# Machine-learning estimates for real and hypothetical materials (not calculations)

We ran ML-r2SCAN meta-GGA on PdW₃B₃ (Cmcm) and found that its width of hyperbolic range is 0.00 eV. When Ca3Al4B2Se12 (Pm) is calculated with ML-r2SCAN+rVV10, the hole mass (along c) is 2.0 m_e. When BaMg₃CrO₁₂P₂ (P3̄) is calculated with ML-r2SCAN + spin-orbit coupling, the valence spin splitting coefficient α is 0.000 eV Å. We ran ML-r2SCAN meta-GGA on CuRh₂Mg₄ (R3̄m) and found that its reflectance (633 nm) is 67 %.